Estimated by a model fitted to DFT

Q: What does ML-estimated r²SCAN+rVV10 give for Fm-3m LaSb(100) on Fm-3m Pd(111)?
A: The work of separation (WoS) is 2.8 J m-2.

Task: estimate the ML-estimated r²SCAN+rVV10 result for Fm-3m CoSi2(111) on Cmcm CaSO4(001) (remark: this method failed a lab check: work of separation).
Answer: work of separation (WoS) 0.4 J m-2

Task: estimate the ML-estimated r²SCAN+rVV10 result for the SrHg(100) [Pm-3m]/DyCl₃(021) [Cmcm] interface (remark: this method failed a lab check: work of separation).
Answer: work of separation (WoS) 1.3 J m-2

Q: What does ML-estimated r²SCAN+rVV10 give for the Hf₅Si₃(0001) [P6₃/mcm]/CoGa(111) [Pm-3m] interface?
A: The work of separation (WoS) is 4.5 J m-2.

Task: estimate the ML-estimated r²SCAN+rVV10 result for the Ta₃Al₂C(110) [P4₁32]/Ni(110) [Fm-3m] interface.
Answer: work of separation (WoS) 4.5 J m-2

Q: What does ML-estimated r²SCAN+rVV10 give for R-3m YOF(01-12) on Pnma YF3(101)?
A: The work of separation (WoS) is 1.2 J m-2.

Q: What does ML-estimated r²SCAN+rVV10 give for I-42m Cu2ZnGeSe4(101) on Fd-3m Si(100)?
A: The work of separation (WoS) is 1.5 J m-2.

Q: What does ML-estimated r²SCAN+rVV10 give for the Co(0001) [P6₃/mmc]/AuSn(10-10) [P6₃/mmc] interface?
A: The work of separation (WoS) is 2.3 J m-2.

Task: estimate the ML-estimated r²SCAN+rVV10 result for the SrNb₄O₆(001) [P4/mmm]/Ag₂BaS₂(10-11) [P-3m1] interface (remark: this method failed a lab check: work of separation).
Answer: work of separation (WoS) 1.2 J m-2

Q: What does ML-estimated r²SCAN+rVV10 give for the Ti₃AlN(100) [Pm-3m]/CuS₂(100) [Pa-3] interface?
A: The work of separation (WoS) is 4 J m-2.

Q: What does ML-estimated r²SCAN+rVV10 give for the TiAl(001) [P4/mmm]/CaF₂(111) [Fm-3m] interface (remark: this method failed a lab check: work of separation)?
A: The work of separation (WoS) is 0.7 J m-2.

Task: estimate the ML-estimated r²SCAN+rVV10 result for the CoSi(110) [P2₁3]/KI(110) [Fm-3m] interface (remark: this method failed a lab check: work of separation).
Answer: work of separation (WoS) 0.4 J m-2

Q: What does ML-estimated r²SCAN+rVV10 give for the CeO₂(111) [Fm-3m]/CuInS₂(101) [I-42d] interface?
A: The work of separation (WoS) is 0.7 J m-2.

Q: What does ML-estimated r²SCAN+rVV10 give for the Rb₂Se(110) [Fm-3m]/CuBSe₂(101) [I-42d] interface?
A: The work of separation (WoS) is 0.7 J m-2.

Q: What does ML-estimated r²SCAN+rVV10 give for the LuIr₂(111) [Fd-3m]/CoSi(100) [P2₁3] interface?
A: The work of separation (WoS) is 4.1 J m-2.

Task: estimate the ML-estimated r²SCAN+rVV10 result for Im-3m V(110) on Fddd Sc2Te3(001) (remark: this method failed a lab check: work of separation).
Answer: work of separation (WoS) 1.9 J m-2

Task: estimate the ML-estimated r²SCAN+rVV10 result for the CoGa(110) [Pm-3m]/Si₂CN₄(100) [Aea2] interface (remark: this method failed a lab check: work of separation).
Answer: work of separation (WoS) 1.2 J m-2

Task: estimate the ML-estimated r²SCAN+rVV10 result for the CaAg(010) [Cmcm]/NdAlO₃(01-12) [R-3c] interface (remark: this method failed a lab check: work of separation).
Answer: work of separation (WoS) 1.5 J m-2

Task: estimate the ML-estimated r²SCAN+rVV10 result for P6/mmm YSi2(11-20) on Pm-3n Mo3Ga(111).
Answer: work of separation (WoS) 3.7 J m-2

Task: estimate the ML-estimated r²SCAN+rVV10 result for the CrB₄(001) [Pnnm]/InGaN₂(110) [Pmc2₁] [wurtzite (10-10)] interface (remark: this method failed a lab check: work of separation).
Answer: work of separation (WoS) 2.8 J m-2

Task: estimate the ML-estimated r²SCAN+rVV10 result for the MoTe₂(0001) [P6₃/mmc]/CaPtO₃(010) [Cmcm] interface.
Answer: work of separation (WoS) 0.7 J m-2

Q: What does ML-estimated r²SCAN+rVV10 give for an Au(001)/La-ended X1 oxyorthosilicate-type La₂SiO₅(010) stack (remark: this method failed a lab check: a work of adhesion's change between two substrates)?
A: The interfacial cleavage energy is 0.8 J m-2.

Q: What does ML-estimated r²SCAN+rVV10 give for R-3m Y2C(0001) on R-3c LaAlO3(0001) (remark: this method failed a lab check: work of separation)?
A: The work of separation (WoS) is 1.3 J m-2.

Q: What does ML-estimated r²SCAN+rVV10 give for the ZnTe(110) [F-43m]/ZnRh₂O₄(110) [Fd-3m] interface?
A: The work of separation (WoS) is 1.6 J m-2.

Task: estimate the ML-estimated r²SCAN+rVV10 result for the Cu₆Sn₅(110) [C2/c]/YB₄(110) [P4/mbm] interface.
Answer: work of separation (WoS) 2.6 J m-2

Task: estimate the ML-estimated r²SCAN+rVV10 result for a Ni(001)/fluorite-type CeO₂(110) stack (remark: this method failed a lab check: a work of adhesion's change between two substrates).
Answer: interfacial cleavage energy 1.9 J m-2

Q: What does ML-estimated r²SCAN+rVV10 give for the ThRh₃(110) [Pm-3m]/HfTe₂(0001) [P-3m1] interface?
A: The work of separation (WoS) is 1.8 J m-2.

Q: What does ML-estimated r²SCAN+rVV10 give for the ScPd₃(110) [Pm-3m]/TiIr₃(110) [Pm-3m] interface?
A: The work of separation (WoS) is 5.6 J m-2.

Q: What does ML-estimated r²SCAN+rVV10 give for the Mo₂GaC(0001) [P6₃/mmc]/TaS₂(0001) [P6₃/mmc] interface?
A: The work of separation (WoS) is 2.7 J m-2.

Q: What does ML-estimated r²SCAN+rVV10 give for the NdZn(110) [Pm-3m]/Ta₃Al₂C(100) [P4₁32] interface?
A: The work of separation (WoS) is 3.1 J m-2.

Task: estimate the ML-estimated r²SCAN+rVV10 result for Fm-3m ErAs(100) on Fm-3m Li2S(110) (remark: this method failed a lab check: work of separation).
Answer: work of separation (WoS) 0.6 J m-2

Q: What does ML-estimated r²SCAN+rVV10 give for the HfS₂(0001) [P-3m1]/Cu₂HgGeS₄(110) [I-42m] interface?
A: The work of separation (WoS) is 0.2 J m-2.